Estimates for ideal, clean interfaces

compound  theory  work of separation [J/m²]
Fm-3m InTe(111) on Pm-3m PdCu3(111)  estimated r2SCAN+rVV10  1.77